Approximate values from a learned model for real and hypothetical materials (not simulated directly):

We ran ML-RPBE on the (0001) surface of Mn15O16 (P31m) and found that its RPBE-calculated oxygen adsorption energy ΔE_O* is 0.97 eV.

When the (10-14) surface of CuCr4Se8 (R-3m) is calculated with ML-RPBE, the RPBE-calculated oxygen adsorption energy ΔE_O* is 0.96 eV.

When the (110) face of Mn1 Rh2 Zr1 (Fm$\bar{3}$m) is calculated with ML-r2SCAN, the energy of fluorine adsorption with the regularized-restored SCAN (r²SCAN) functional is -1.91 eV.

When the (10$\bar{1}$0) face of B1 Ge2 Ru6 (P$\bar{6}$2m) is calculated with ML-RPBE, the RPBE E$_{ad}$(CO) is -1.78 eV.